Values estimated by a neural network for known or invented materials (not calculations)

| Formula | Method | Remark | Electron barrier [eV] |
|---|---|---|---|
| V₂C on a BeTe(001) substrate | ML-r2SCAN with HSE06 band edges | this method failed a lab check | 1.90 |
| Ti₃Cu₄ on an O-terminated diamond(111) substrate | ML-r2SCAN with HSE06 band edges | this method failed a lab check | 3.19 |
| VNi2Ga on GaP(001) | ML-r2SCAN with HSE06 band edges | this method failed a lab check | 1.10 |
| Rh₂Sn on a 6H-SiC(0001) substrate | ML-r2SCAN with HSE06 band edges | this method failed a lab check | 1.19 |